Estimates from a network trained on simulations for known or invented materials:

| formula | symmetry | functional | resistivity × MFP, worst axis [×10⁻¹⁶ Ω m²] |
|---|---|---|---|
| orthorhombic ScHf$_{2}$Rh$_{5}$ | #55 | ML-DFT (r2SCAN) | 22.4 |